These calculated values have been blurred a little, so none is exact

Q: What does approximate HSE06 give for C replacing an O atom in α-quartz SiO2 [P3221]?
A: The E_C − ε(+2/0) is 5.96 eV.

Q: What does approximate HSE06 give for As in place of one N atom paired with a Ga_i interstitial in wurtzite GaN [P63mc]?
A: The distance of the +3/+1 level below the conduction band is 0.95 eV.

Task: estimate the approximate HSE06 result for one N atom in place of a host C atom next to S substituting for C in 4H-SiC [P63mc].
Answer: depth of the +1/0 level below the CBM 0.18 eV